barium holmium palladium sulfide BaHo2PdS5 in C2221, point defect V_{Ho}[0], Ho-rich conditions by ML-r2SCAN → formation energy E_f 8.2 eV
C7H5ClO3 in P21/c by ML-HSE06 → ε∞ 3.0
potassium nickel scandium selenide KNiScSe3 in Cmcm by ML-r2SCAN+rVV10 → electron band mass 1.5 m_0
TlCdCrF6 in Imma by ML-r2SCAN+U → electron band mass 1.3 m_0
sodium gold oxide NaAuO2 in Pmmm, absolute temperature 300 K by ML-r2SCAN → isotopically pure κph 16 W m⁻¹ K⁻¹
AlP(110) (F-43m) covered by NiSi2(111) (Fm-3m) by ML-r2SCAN+rVV10 with HSE06 band edges (remark: this method failed a lab check) → electron injection barrier 0.7 eV
potassium telluride K2Te5 in C2/m by ML-r2SCAN+rVV10 → E_f -0.6 eV/atom
In0.375Al0.625As0.1875P0.8125–GaSb0.25P0.75 heterointerface, (110) orientation, at the in-plane lattice constant of GaAs by ML-HSE06 + spin-orbit coupling (remark: this method failed a lab check) → conduction band lineup (GaP0.75Sb0.25 measured from In0.375Al0.625As0.1875P0.8125) 0.2 eV
nickel gallium germanide Ni2Ga2Ge in R-3, (11-20) surface plane by ML-r2SCAN → vacuum work function 4.6 eV
Al0.5625Ga0.4375As0.5Sb0.5/In0.375Al0.5Ga0.125As on In0.54Al0.46As(001) by ML-HSE06 + spin-orbit coupling (remark: this method failed a lab check) → conduction band lineup (In0.375Al0.5Ga0.125As measured from Al0.5625Ga0.4375As0.5Sb0.5) -0.5 eV
Ag(001)/Sc-ended ScB2(11−21) by ML-r2SCAN+rVV10 (remark: this method failed a lab check) → work of separation (WoS) 1.9 J/m^2
manganese lanthanum oxide MnLa2O4 in C2/m, absolute temperature 300 K by ML-r2SCAN → isotopically pure κph 4 W m⁻¹ K⁻¹
Y0.5La0.5ScO3–BaSnO3 heterointerface, (001) orientation, at the in-plane lattice constant of Ba0.5Pb0.5TiO3 by an ML model of a dielectric-dependent hybrid + spin-orbit coupling (remark: this method failed a lab check) → valence band lineup (La0.5Y0.5ScO3 measured from BaSnO3) 0.7 eV
1L PtS2 supported on 1T-TaS2 by ML-r2SCAN+rVV10 → rigid work of separation 0.3 J/m^2
Na0.5K0.5TaO3–Sr0.5Ba0.5ZrO3 heterointerface, (001) orientation, at the in-plane lattice constant of GdScO3 by an ML model of a dielectric-dependent hybrid + spin-orbit coupling (remark: this method failed a lab check) → conduction band lineup (Ba0.5Sr0.5ZrO3 measured from K0.5Na0.5TaO3) 1.4 eV
monolayer PbI2 on In(101) by ML-r2SCAN+rVV10 → rigid work of separation 0.3 J/m^2